# ML estimates for possibly hypothetical materials (not calculations)

Ga7 Rh4 Ru1 [P-3m1] was studied in ML-DFT (r2SCAN), where its cohesion energy equals 4.62 eV per atom.

Within ML-r2SCAN+rVV10 with HSE06 band edges, Fd-3m Ag2MoO4(111) on Pn-3m Cu2O(111) is found to have a conduction band lineup (film measured from the substrate) of 0.45 eV.

Within ML-DFT (r2SCAN), a V_{Pt}× center in Cu2 O4 Pt1 [Fd-3m] (platinum-rich environment) is found to have a formation energy without structural relaxation of 5.06 eV.

Al4 Nb1 V1 [F-43m] was studied in ML-DFT (r2SCAN), where its imaginary part of the interband dielectric function at 2 eV equals 25.7.